Estimates for ideal, clean interfaces

{"formula": "CuInSe2(101) deposited on BaPdS2(110)", "xc": "ML-r2SCAN+rVV10", "work of interfacial separation [J m-2]": 0.53}